Rough figures, taken from calculations and perturbed at random

beta-silicon nitride, C atom occupying a N lattice site paired with a B atom occupying a Si lattice site by approximate HSE => binding energy for neutral defects (isolated defects minus complex) 1.03 eV
4H-SiC (P63mc), Cl on C's site next to a vacancy of C by approximate HSE (remark: Cl_C–v_C(+1) has rearranged away from the named sites) => binding energy for Cl(C)[+1] + V(C)[0] → (Cl(C)–V(C))[+1] (isolated defects minus complex) 3.4 eV
o-hafnium oxide (Pca2_1, no. 29), La atom occupying a Hf lattice site paired with an Al atom occupying a Hf lattice site by approximate HSE => binding energy for Al(Hf)[−1] + La(Hf)[−1] → (Al(Hf)–La(Hf))[−2] (isolated defects minus complex) 0.36 eV
HZO (Pc, no. 7), Zr monovacancy paired with a W atom occupying a Hf lattice site, an ordered alloy by approximate HSE (remark: some electrons of W_Hf–v_Zr(-8) may be the host's own; W_Hf–v_Zr(-8) may not be converged; the host may rearrange around W_Hf–v_Zr(-8); some electrons of W_Hf(-4) may be the host's own; v_Zr can rearrange into a lower defect; a level of W_Hf–v_Zr may be missing) => binding energy for W(Hf)[−4] + V(Zr)[−4] → (W(Hf)–V(Zr))[−8] (isolated defects minus complex) -1.28 eV
monoclinic ZrO2 (P21/c), Ti on Zr's site next to interstitial F by approximate HSE (remark: Ti_Zr–F_i can rearrange into a lower defect; F_i can rearrange into a lower defect) => binding energy for Ti(Zr)[−1] + F(i)[−1] → (Ti(Zr)–F(i))[−2] (isolated defects minus complex) -0.5 eV
rhombohedral LaAlO3 (R-3c), Ca on La's site next to a vacancy of O by approximate HSE => binding energy for Ca(La)[−1] + V(O)[+2] → (Ca(La)–V(O))[+1] (isolated defects minus complex) 0.12 eV
alpha-quartz SiO2 (P3221), B on Si's site next to Zr on Si's site by approximate HSE => binding energy for B(Si)[0] + Zr(Si)[0] → (B(Si)–Zr(Si))[0] (isolated defects minus complex) 0.45 eV
beta-gallium oxide, N atom occupying an O lattice site paired with a Mg atom occupying a Ga lattice site by approximate HSE => binding energy for Mg(Ga)[−1] + N(O)[−1] → (Mg(Ga)–N(O))[−2] (isolated defects minus complex) -0.48 eV
hexagonal lanthanum oxide (P-3m1, no. 164), F atom occupying an O lattice site paired with an Al atom occupying a La lattice site by approximate HSE (remark: a level of Al_La–F_O(-1) may be missing; a level of F_O(0) may be missing) => binding energy for Al(La)[−1] + F(O)[0] → (Al(La)–F(O))[−1] (isolated defects minus complex) 0.42 eV
bixbyite indium oxide (Ia-3, no. 206), interstitial H atom paired with a Ti atom occupying an In lattice site by approximate HSE => binding energy for Ti(In)[+1] + H(i)[+1] → (Ti(In)–H(i))[+2] (isolated defects minus complex) -0.1 eV
wurtzite AlN (P63mc), O on N's site next to Sc on Al's site by approximate HSE => binding energy for O(N)[0] + Sc(Al)[0] → (O(N)–Sc(Al))[0] (isolated defects minus complex) 0.76 eV
gallium nitride, interstitial Be atom paired with a Fe atom occupying a Ga lattice site by approximate HSE => binding energy for Fe(Ga)[−1] + Be(i)[+2] + e⁻ → (Fe(Ga)–Be(i))[0] (isolated defects minus complex) 1.84 eV
germanium, interstitial Li atom paired with a substitutional Ga impurity by approximate HSE => binding energy for neutral defects (isolated defects minus complex) 1.36 eV
aluminum arsenide, Al monovacancy paired with a Be atom occupying an Al lattice site by approximate HSE (remark: the host may rearrange around Be_Al–v_Al(0); Be_Al–v_Al can rearrange into a lower defect; v_Al(+1) can rearrange into a lower defect; v_Al can rearrange into a lower defect) => binding energy for Fermi level at the valence band maximum (isolated defects minus complex) 1.29 eV
zinc oxide, In atom occupying a Zn lattice site paired with an In atom occupying a Zn lattice site by approximate HSE => binding energy for neutral defects (isolated defects minus complex) -0.16 eV
gallium arsenide, interstitial Li atom paired with antisite Ga on the As sublattice by approximate HSE => binding energy for Ga(As)[0] + Li(i)[+1] → (Ga(As)–Li(i))[+1] (isolated defects minus complex) 0.56 eV
CuAu-I ordered InGaAs2 (P-4m2), Te on As's site next to a vacancy of Ga, an ordered alloy by approximate HSE (remark: v_Ga can rearrange into a lower defect) => binding energy for Te(As)[+1] + V(Ga)[−3] → (Te(As)–V(Ga))[−2] (isolated defects minus complex) 1.16 eV
zinc-blende GeSi, P atom occupying a Ge lattice site paired with a Ga atom occupying a Si lattice site, an ordered alloy by approximate HSE => binding energy for neutral defects (isolated defects minus complex) 1.64 eV
zinc-blende ZnSe (F-43m), Cl on Se's site next to a vacancy of Se by approximate HSE => binding energy for Fermi level at the valence band maximum (isolated defects minus complex) -0.52 eV
magnesium oxide, interstitial H atom paired with an interstitial H atom by approximate HSE => binding energy for H(i)[−1] + H(i)[+1] → (H(i)–H(i))[0] (isolated defects minus complex) 2.34 eV
alpha-alumina, Si atom occupying an Al lattice site paired with a C atom occupying an Al lattice site by approximate HSE => binding energy for C(Al)[+2] + Si(Al)[+1] → (C(Al)–Si(Al))[+3] (isolated defects minus complex) -0.08 eV
anatase titanium dioxide, Mg atom occupying a Ti lattice site paired with an Al atom occupying a Ti lattice site by approximate HSE (remark: the host may rearrange around Al_Ti–Mg_Ti(+1); a lower state of Al_Ti–Mg_Ti(+1) may be missing; the host may rearrange around Mg_Ti(+1)) => binding energy for Al(Ti)[0] + Mg(Ti)[+1] → (Al(Ti)–Mg(Ti))[+1] (isolated defects minus complex) 1.23 eV
silicon, substitutional In impurity paired with a substitutional B impurity by approximate HSE => binding energy for B(Si)[−1] + In(Si)[0] + h⁺ → (B(Si)–In(Si))[0] (isolated defects minus complex) 0.64 eV
cubic Y2O3 (Ia-3), Al on Y's site next to Zr on Y's site by approximate HSE => binding energy for Al(Y)[0] + Zr(Y)[0] → (Al(Y)–Zr(Y))[0] (isolated defects minus complex) 0.37 eV
IGZO (P2/m, no. 10), interstitial F atom paired with a N atom occupying an O lattice site, an ordered alloy by approximate HSE (remark: N_O–F_i(+2) can rearrange into a lower defect; N_O–F_i can rearrange into a lower defect; the host may rearrange around N_O(+3); N_O(+3) may not be converged; F_i can rearrange into a lower defect) => binding energy for N(O)[+3] + F(i)[−1] → (N(O)–F(i))[+2] (isolated defects minus complex) 1.54 eV
α-quartz germanium dioxide, Al atom occupying a Ge lattice site paired with an Al atom occupying a Ge lattice site by approximate HSE => binding energy for Al(Ge)[−1] + Al(Ge)[−1] → (Al(Ge)–Al(Ge))[−2] (isolated defects minus complex) -0.99 eV
hafnium silicate (I4_1/amd, no. 141), N atom occupying an O lattice site paired with a F atom occupying an O lattice site by approximate HSE (remark: F_O–N_O(+5) may not be converged; the host may rearrange around F_O–N_O(+5)) => binding energy for F(O)[+1] + N(O)[+4] → (F(O)–N(O))[+5] (isolated defects minus complex) -1.15 eV
disilicon dinitride oxide (Cmc2_1, no. 36), antisite N on the O sublattice paired with antisite N on the O sublattice by approximate HSE => binding energy for N(O)[+1] + N(O)[+1] → (N(O)–N(O))[+2] (isolated defects minus complex) 2.35 eV
zinc telluride, N atom occupying a Te lattice site paired with a N atom occupying a Te lattice site by approximate HSE => binding energy for N(Te)[−1] + N(Te)[−1] → (N(Te)–N(Te))[−2] (isolated defects minus complex) -1.32 eV
zinc-blende InP (F-43m), Zn on In's site next to interstitial H by approximate HSE => binding energy for neutral defects (isolated defects minus complex) 2.21 eV